Values estimated by a neural network for materials that may not exist (not first-principles results)

We ran ML-r²SCAN with HSE06's shift on amorphous Nb47Ta44Hf9 oxide (remark: a learned potential made the glass; this method failed a lab check) and found that its predicted Tauc band gap is 4.31 eV.
When the orthorhombic La1 N4 Ta1 Zr1 (110) surface (Cmc21, orthorhombic) is calculated with ML-r2SCAN, the surface energy σ is 1.36 J/m^2.
We ran ML-r²SCAN+rVV10 on Na(110) on BeO(11−20) (remark: this method failed a lab check) and found that its interfacial work of separation is 0.29 J/m^2.
When ScNi5 on AlN(0001) is calculated with ML-r²SCAN with HSE06 band edges (remark: this method failed a lab check), the n-type barrier height is 3.15 eV.
When amorphous Si0.88Ca0.07Al0.05O1.905 is calculated with ML-r2SCAN (remark: a learned potential made the glass), the ε(0) is 4.54.
When trigonal Ag1 Mg1 Sb2 Tm1 (P3m1, trigonal) is calculated with ML-r2SCAN, the ε∞ (r2SCAN) is 15.3.
When amorphous Zr77Ti12Si11 oxide is calculated with ML-r²SCAN+rVV10 (remark: a learned potential made the glass), the per-atom formation energy is -3.55 eV atom⁻¹.
We ran ML-r2SCAN on the monoclinic B4 Lu2 O9 (11-1) surface (C2, monoclinic) and found that its surface energy σ is 1.05 J/m^2.